Surrogate-model predictions

| formula | theory | remark | ideal work of separation [J/m2] |
|---|---|---|---|
| Bi2Te2Se (0001)/Zr2N2S (0001) | ML-predicted r2SCAN+rVV10 | - | 0.33 |
| ThO2 (111)/SrO (100) | ML-predicted r2SCAN+rVV10 | - | 0.41 |
| Au (111) on Nb2O5 (100) | ML-predicted r2SCAN+rVV10 | this method failed a lab check: a work of adhesion's change between two substrates | 0.62 |
| Ta5Si3 (110)/V3Sb (110) | ML-predicted r2SCAN+rVV10 | - | 5.22 |
| Co2AlSi2 (01-11)/ZrRh3 (100) | ML-predicted r2SCAN+rVV10 | - | 4.93 |
| P63/mmc Cd(10-10) on Cmc21 Ge2ON2(110) | ML-predicted r2SCAN+rVV10 | this method failed a lab check: work of separation | 1.38 |
| Cu (110)/BeF2 (10-10) | ML-predicted r2SCAN+rVV10 | this method failed a lab check: work of separation | 0.58 |
| YGa2 (10-11)/4H SiC (11-20) | ML-predicted r2SCAN+rVV10 | this method failed a lab check: work of separation | 2.2 |
| Sn (110)/RbLaS2 (10-14) | ML-predicted r2SCAN+rVV10 | this method failed a lab check: work of separation | 0.46 |
| Ar (111)/ScAuSn (110) | ML-predicted r2SCAN+rVV10 | - | 0.19 |
| I4/mcm Hf2Si(101) on I4/mcm CoSn2(100) | ML-predicted r2SCAN+rVV10 | - | 2.43 |
| cubic SrZrO3 (100)/Sr4As2O (001) | ML-predicted r2SCAN+rVV10 | - | 1.34 |